- P63/mmc BN(0001) on Fd-3m Si(100): ML-r2SCAN+rVV10 (remark: this method failed a lab check) ideal work of separation 0.30 J/m²
- Cmc21 Ag2GeS3(010) on P42/mnm CoF2(100): ML-r2SCAN+rVV10 (remark: this method failed a lab check) ideal work of separation 0.52 J/m²
- rock-salt LiI(111) on monoclinic As2Te3(001): ML-r2SCAN+rVV10 (remark: this method failed a lab check) ideal work of separation 0.27 J/m²
- tetragonal InGaAs2(001) [zincblende (100)] on orthorhombic SrSnO3(010): ML-r2SCAN+rVV10 (remark: this method failed a lab check) ideal work of separation 1.45 J/m²
- cubic Cs2TeBr6(100) on tetragonal InGaAs2(001) [zincblende (100)]: ML-r2SCAN+rVV10 (remark: this method failed a lab check) ideal work of separation 0.22 J/m²
- hexagonal AuSn(10-11) on orthorhombic Ag3PS4(100), coincidence cell 2: ML-r2SCAN+rVV10 (remark: this method failed a lab check) ideal work of separation 0.82 J/m²
- rhombohedral SbI3(0001) on antiperovskite Sr3BiN(110): ML-r2SCAN+rVV10 (remark: this method failed a lab check) ideal work of separation 0.71 J/m²
- cubic NaCl(100) on cubic In2O3(110): ML-r2SCAN+rVV10 (remark: this method failed a lab check) ideal work of separation 0.68 J/m²
- TaN(11-20) [P-62m] on L12 NbRh3(100): ML-r2SCAN+rVV10 (remark: this method failed a lab check) ideal work of separation 3.88 J/m²
- Fm-3m CaF2(111) on Im-3m Mo(110): ML-r2SCAN+rVV10 (remark: this method failed a lab check) ideal work of separation 0.86 J/m²
- trigonal Ti3O(0001) on cubic GaAs(111)A, coincidence cell 3: ML-r2SCAN+rVV10 (remark: this method failed a lab check) ideal work of separation 3.05 J/m²
- cubic BaF2(111) on tetragonal PtS(112): ML-r2SCAN+rVV10 (remark: this method failed a lab check) ideal work of separation 0.71 J/m²